Estimates, from a fitted model

Table. ML-estimated band-gap energy [eV].
Ag0.73Ba6Sn6.27S16: 1.67
CaAu(IO3)5: 2.62
AgGa0.53In0.47Se2: 1.52
Gd0.85Yb0.15AgSe2: 1.52
Ba4OSe3: 3.11
SrCaLa2O5: 5.06
ZrOSe: 2.30
RbFeTe2: 0.58
Na2SiS3: 3.76
Na2Ni0.97Zn0.03GaF7: 5.74
B3FeO6: 3.06
Sn12H2O25: 3.70
CeRbS3Zn: 2.62
Pbcn Sr3Ho2(AsS4)4: 2.27
CoSbO5.5H3.99Br0.01: 2.82
Fe(VO3)3: 1.72